Neural-network predictions for real and hypothetical materials (not calculations).

Calculations on GaO₃Zn₂ in Fd3̄m, no. 227 with ML-r2SCAN yield a volume of 11 Å³/atom.
With ML-r2SCAN+rVV10, we obtain for Si₂SnTe₃Y₆ in P4/mmm, no. 123 a volume of 28 Å³/atom.